orthorhombic SrPbSi2O6 (Cmcm) by ML-r2SCAN shifted to the HSE06 gap+SOC -> Abbe number 37.3
trigonal Cs2MgVBr6 (P-3m1) by ML-r2SCAN+U+rVV10 shifted to the HSE06 gap -> Abbe number 40.7